Crystal, Symmetry, System, Method, Surface energy γ [J m-2]
Pb2In2S5, C2/m, (100) surface, ML-r²SCAN, 0.2
Ga₃AsO₆, Pnma, (101) facet, ML-r2SCAN+rVV10, 0.7
V2RuOs, Fm-3m, (211) surface, ML-r2SCAN+rVV10, 3.3
Ni₃AuSn₆, R-3m, (01-18) facet, ML-RPBE, 0.5
YPtC₆, P6/mmm, (0001) facet, ML-r2SCAN+D4, 0.3
Cu₂FeAlO₅, Cc, (10-1) facet, ML-r²SCAN, 1.2
Ba2Y2Sc2HfIr2As2O8, I4/mmm, (001) surface, ML-DFT-LDA, 0.9
Zr₈C₇Sb₂, P-3m1, (0001) facet, ML-r²SCAN, 0.0
Y3Ti3N5, C2/m, (11-2) surface, ML-r²SCAN, 1.3
ZrFeRhAl, F-43m, (310) facet, ML-r²SCAN, 2.5
SrSb₂O₆, Pbcn, (310) facet, ML-r²SCAN, 1.0
WMnSn, Pnma, (210) facet, ML-r²SCAN, 1.1